TiW(110) (Fd-3m) [bcc (110)]/InP(100) (F-43m) junction, coincidence cell 2 by ML-r2SCAN+rVV10 (remark: this method failed a lab check) → work of separation 3.45 J/m²
La3SiN2 (space group No. 194), (21-30)-oriented surface by ML-r2SCAN meta-GGA → surface energy 0.73 J/m2
Tl4GeBi3Pb3Au (space group No. 36), (110)-oriented surface by ML-RPBE → adsorption energy of O by RPBE 0.79 eV
YGa contact to In2AsP(001) by ML-r2SCAN meta-GGA → interface energy -1.04 J/m²
Cu5SeO4 (space group No. 119), oxygen on the copper site (OCu), growth conditions giving the lowest defect formation energy by ML-r2SCAN with HSE06 band edges (remark: further charges may be stable) → formation energy with Fermi level in mid gap 2.43 eV
BaGe2 (space group R-3m), (10-11) surface by ML-r2SCAN meta-GGA → work function 2.96 eV
ordered CaTe0.2S0.8 (space group No. 1) by ML-r2SCAN+rVV10 → mean lattice thermal conductivity with one isotope of each element at 300 K by the Boltzmann equation in r2SCAN 4.4 W/(m K)
CaTiCrCu2P3O13 (space group No. 23) by ML-r2SCAN+U → mean electron effective mass 12.3 m_e
NbNi5Cu2 (space group I4/mmm) by ML-r2SCAN, quasi-harmonic to first order → mean linear thermal expansion at 300 K by r2SCAN 10.8 10⁻⁶/K
In0.125Ga0.875As0.8125P0.1875/Si interface, coherently strained to (001)-oriented Ge by ML-HSE06 with spin–orbit coupling (remark: this method failed a lab check) → electron barrier from the first layer into the second -0.65 eV
NaAlGeTe4 (space group No. 82) by ML-HSE06, on the structure from r2SCAN+rVV10 → electronic permittivity in HSE06 7.01
amorphous Sr45La28Si21Ti6 oxide by an ML model of a learned potential → density 4.62 g/cm³